Surrogate-model predictions

cubic BN, nearest-neighbor pair of interstitial K and substitutional O on the N sublattice by surrogate HSE06 (remark: shallow levels aren't counted) → +2/+1 level relative to the VBM 3.94 eV
HfZrO4 (Pc), Re_Zr substitutional defect paired with Sc substituting for Hf at nearest-neighbour distance, an ordered alloy by estimated HSE06 → binding energy of the complex formed via Re_Zr(-3) + Sc_Hf(-1) → Re_Zr–Sc_Hf(-4) -0.28 eV
HfO2 (P21/c), interstitial Pd atom with charge 0, monoclinic by estimated HSE06 → migration enthalpy 2.3 eV
wurtzite ZnO, complex of the Ca_Zn substitutional defect and the Ti-on-Zn substitution at nearest-neighbour separation by ML-HSE06 → binding energy (Fermi level at the conduction band's bottom) 0.08 eV
ZrO2 (P21/c), interstitially diffusing C in the +2 charge state, monoclinic by ML-estimated HSE06 → activation energy for migration 1.47 eV
theta-Al2O3, Na substituting for Al and interstitial Cu on neighbouring sites by estimated HSE06 → energy gain upon Na_Al(0) + Cu_i(+2) → Na_Al–Cu_i(+2) 1.78 eV
zinc-blende GaP, As_P-Cr_i complex by ML-estimated HSE06 (remark: shallow levels aren't counted) → E(+2/+1) − E_VBM 0.18 eV
rutile SnO2, Ti on the Sn site paired with a Sn vacancy by ML-predicted HSE06 → binding energy (positive if they attract) (Ti_Sn(+2) + v_Sn(0) → Ti_Sn–v_Sn(+2)) 1.77 eV
beta-Si3N4, substitutional P on the N sublattice paired with a C atom at an interstitial site by ML-estimated HSE06 → charge-conserving binding energy for P_N(+1) + C_i(+2) → P_N–C_i(+3) 0.84 eV
AlN, C_int carrying total charge 0, wurtzite by ML-estimated HSE06 → migration barrier 1.91 eV
bixbyite Y2O3, Au in interstitial configuration with charge +3 by surrogate HSE06 → activation energy for migration 1.74 eV
CuAu-I ordered InGaAs2, Be occupying one Ga site paired with the Li interstitial at nearest-neighbour distance, an ordered alloy by ML-HSE06 → energy gain upon Be_Ga(-1) + Li_i(+1) → Be_Ga–Li_i(0) 0.33 eV